Neural-network predictions for known or invented materials.

ML-r2SCAN+rVV10 gives a hexagonal Nb3Se4(10-10)/tetragonal SnO2(100) junction a minimum distance across the interface d_min of 2.0 Å.

ML-r2SCAN+U gives Ni7Sr9O21 [C2/c] a DOS effective mass md* of the conduction band of 10 mₑ.